Crystal; Space group; Theory; Remark; Result
Np2C3; Ia-3; ML-DFT-r2SCAN; -; permittivity at 633 nm (ε1) 4
Fm-3m Rh(100) on I41/a ZrGeO4(112); -; ML-r2SCAN+rVV10; -; shortest distance across 2.0 Å
Ca2VO3N; Pnma; ML-DFT-r2SCAN; -; hole density of states mass 4 m_e
C13H15SO4; P-1, No. 2; ML-r2SCAN+rVV10; -; predicted least direct gap 2.6 eV
Ti3SbS8; C2/m, No. 12; ML-r2SCAN+rVV10; -; resistivity times mean free path 50 ×10⁻¹⁶ Ω m²
Sc2ZrSe6; P6/mmm, No. 191; ML-DFT-r2SCAN; -; lowest plasma frequency 1.9 eV
Rb2Mn3O4; R-3m; ML-r2SCAN+U+rVV10; -; volume 16 Å³/atom
Ru5Sb2O12; C2/m, No. 12; ML-DFT-r2SCAN; -; interband ε2 (5 eV) 5.1
Ni2AlSi; Fm-3m; ML-DFT-r2SCAN; -; permittivity at 633 nm (ε2) 14
Cd6PdAg2; P-3m1, No. 164; ML-DFT-r2SCAN; -; resistivity times mean free path along best axis 11 ×10⁻¹⁶ Ω m²
melt-quenched amorphous ZnO–SnO2–La2O3 (48.6 mol% ZnO, 35.8 mol% SnO2, 15.6 mol% La2O3); -; ML-r2SCAN+rVV10; a learned potential made the glass; mean coordination of the cations 5.4
Ca12La6ZnAg2Ir6; P31m, No. 157; ML-DFT-r2SCAN; -; lowest plasma frequency 1.7 eV
ScTa4Ru5; P4/mmm; ML-DFT-r2SCAN; -; rms Fermi velocity 3.6 ×10⁵ m/s
triclinic HfZrO4(110) [baddeleyite (110)] grown on monoclinic Y2SiO5(20-1); -; ML-r2SCAN+rVV10; -; interface dipole -0.1 eV
TiMo2Ir3; P4/mmm; ML-DFT-r2SCAN; -; elastic constant (C11) 568 GPa
Al6In6CoIr; Fmmm; ML-DFT-r2SCAN; -; cohesive energy with spin-orbit coupling 3.4 eV/atom